Sr$_{4}$Ir$_{4}$B [P4$_{2}$/n] was studied in ML-DFT-r2SCAN, where its highest plasma frequency ω$_{p}$ in any direction equals 3.36 eV.